Estimated by a model fitted to DFT

{"compound": "orthorhombic Pd3B(110) on rhombohedral Ni3Se2(10-11)", "method": "estimated r2SCAN+rVV10", "work of separation (WoS) [J/m²]": 1.9}
{"compound": "cubic ScPt3(110) on rhombohedral SrCN2(11-20)", "method": "estimated r2SCAN+rVV10", "remark": "this method failed a lab check: work of separation", "work of separation (WoS) [J/m²]": 1.2}
{"compound": "Cmcm MgTi2O5(110) on R-3m ScAlCO(01-12)", "method": "estimated r2SCAN+rVV10", "work of separation (WoS) [J/m²]": 1.1}
{"compound": "face-centered cubic Au(111) on rhombohedral KHoS2(0001)", "method": "estimated r2SCAN+rVV10", "remark": "this method failed a lab check: work of separation", "work of separation (WoS) [J/m²]": 0.4}